Neural-network predictions for real and hypothetical materials (not first-principles results).

Q: What does ML-r²SCAN+rVV10 with HSE06 band edges give for the TiC (100)/ZrS$_2$ monolayer junction (remark: this method failed a lab check)?
A: The electron barrier is 0.30 eV.

Q: What does ML-r²SCAN+rVV10 give for the (0001) surface of Y$_2$TeSe$_2$ (R$\bar{3}$m)?
A: The ionization potential is 6.57 eV.

Q: What does ML-RPBE give for the (101) surface of Cu$_7$GaSi$_2$ (I4/mmm)?
A: The adsorption energy of OH by RPBE is -0.22 eV.

Q: What does ML-r²SCAN+rVV10 give for the B-terminated aluminium diboride-structured VB$_2$ (0001)–Cu$_3$Au (111) interface (remark: this method failed a lab check)?
A: The work of separation is 3.11 J/m².

Q: What does ML-r²SCAN with hybrid band edges give for GaN with a Ga$_{0.8}$Er$_{0.2}$O$_{1.5}$ overlayer (remark: a learned potential made the glass; this method failed a lab check; 4f levels left out)?
A: The electron barrier is 0.61 eV.

Q: What does ML-HSE06 give for MgHg$_3$Se$_4$ (P$\bar{4}$3m)?
A: The electronic permittivity is 7.94.

Q: What does ML-r²SCAN+rVV10 with HSE06 band edges give for Immm Rb$_2$PtS$_2$ (011)/R$\bar{3}$m Sr$_3$V$_2$O$_8$ (0001)?
A: The valence offset (film less substrate) is 2.66 eV.

Q: What does ML-r2SCAN give for the crystalline Ta$_3$ZrN$_4$/Al$_2$O$_3$ interface, interfacial oxygen 2 nm⁻² (remark: a learned potential made the glass; this method failed a lab check)?
A: The effective work function is 5.35 eV.

Q: What does ML-r²SCAN+rVV10 with HSE06 band edges give for P$\bar{4}$m2 AlInP$_2$ (001) [zincblende (100)]/Fm$\bar{3}$m ScN (100)?
A: The valence offset (film less substrate) is 0.13 eV.

Task: estimate the ML-r2SCAN result for amorphous SiO$_2$/HfO$_2$ with a mixed-oxide dipole layer (75% Pb, 25% Th) (remark: a learned potential made the glass; this method failed a lab check; the HfO2 is largely crystalline).
Answer: threshold shift -0.741 V

Q: What does ML-r2SCAN give for CaVO$_4$ (P4/nbm)?
A: The bulk modulus is 93 GPa.

Q: What does ML-DD-RSH-CAM give for SrGa$_2$O$_4$ (I$\bar{4}$)?
A: The predicted band gap is 6.86 eV.

Task: estimate the ML-r2SCAN result for the (101) surface of KGa(CO$_3$)$_2$ (P2$_1$/c).
Answer: surface energy 0.40 J/m²

Task: estimate the ML-r²SCAN+U result for GaHfF7 (Pca21).
Answer: predicted band gap 6.87 eV

Task: estimate the ML-HSE06 result for Cs$_2$FePF$_9$ (P$\bar{1}$).
Answer: electronic permittivity 2.04

Task: estimate the ML-r²SCAN+U result for Ba2CeO4 (Pbam).
Answer: mean electron effective mass 32 electron masses